Surrogate-model predictions (not first-principles results).

[ML-DD-RSH-CAM] monoclinic Au2 F8 Zn1 in P2_1/c, substitutional Li on the Zn site (remark: further charges may be stable): (0/-) acceptor level above the valence band = 2.41 eV